Machine-learning estimates for possibly hypothetical materials (not simulated directly).

We ran ML-DFT-r2SCAN on the barium palladium platinum silicide Ba$_2$PdPt$_4$Si$_3$ (#115) and found that its bare conduction-electron plasma energy E$_p$ is 4.26 eV. We ran ML-DFT-r2SCAN on the barium copper germanide BaCuGe$_2$ (#11) and found that its bare conduction-electron plasma energy E$_p$ is 3.60 eV.